# ML estimates for known or invented materials (not calculations)

Formula	Space group	System	Functional	Result
Ti2Pd3Sb	C2/m, #12	neutral vacancy on the Pd sublattice (V_Pd), under palladium-rich conditions	ML-r2SCAN meta-GGA	defect formation energy 1.47 eV
VCrO4	P-3m1	(01-11) surface	ML-r2SCAN meta-GGA	surface energy σ 0.71 J/m²